Task: estimate the ML-r²SCAN+rVV10 result for MnBrF₆ in No. 4.
Answer: minimum phonon thermal conductivity 0.611 W/(m K)

Q: What does ML-r2SCAN meta-GGA give for GaIr₄La₂Sb₃ in No. 115 (remark: probably metallic, and in good metals electrons carry most of the heat)?
A: The minimum phonon thermal conductivity is 0.595 W/(m K).

Q: What does ML-r2SCAN meta-GGA give for SbOBr₃ in No. 19?
A: The minimum phonon thermal conductivity is 0.295 W/(m K).

Q: What does ML-r2SCAN meta-GGA give for IrAg₆As₂ in No. 189 (remark: probably metallic, and in good metals electrons carry most of the heat)?
A: The minimum phonon thermal conductivity is 0.532 W/(m K).

Task: estimate the ML-r2SCAN meta-GGA result for CaK2GeS4 in I222.
Answer: minimum phonon thermal conductivity 0.526 W/(m K)

Q: What does ML-r2SCAN meta-GGA give for Pd₃La₂Ge₅ in No. 72 (remark: probably metallic, and in good metals electrons carry most of the heat)?
A: The minimum phonon thermal conductivity is 0.709 W/(m K).

Task: estimate the ML-r²SCAN+rVV10 result for MoY₄La₄P₃ in No. 44 (remark: probably metallic, and in good metals electrons carry most of the heat).
Answer: minimum phonon thermal conductivity 0.572 W/(m K)

Q: What does ML-r²SCAN+rVV10 give for In₂AgP₄ in No. 227 (remark: probably metallic, and in good metals electrons carry most of the heat)?
A: The minimum phonon thermal conductivity is 0.595 W/(m K).